Formula, Space group, System, Method, Remark, Result
zinc iridium fluoride (ZnIrF₅), "C2/c, no. 15", "(0 0 1) surface plane, from the bulk band edges", ML-r2SCAN, -, IP 7.02 eV
K₃As₂Te₄, "P2₁/c, no. 14", "Se-on-As substitution, at the allowed chemical potentials that minimize its formation energy", ML-r2SCAN with HSE06 band edges, further charges may be stable, E_form (EF at midgap) 1.16 eV
"InAs/Al₀.₃₁₂₅Ga₀.₆₈₇₅As₀.₀₆₂₅Sb₀.₉₃₇₅ heterojunction, strained to GaSb (110)", -, -, ML-HSE06+SOC, this method failed a lab check, valence band offset ΔEv (positive if lower in the second layer) -0.46 eV
Sc-Mn-Ba compound Sc₁₂Mn₅Ba, "Immm, no. 71", -, ML-r2SCAN, -, ΔHf 0.05 eV per atom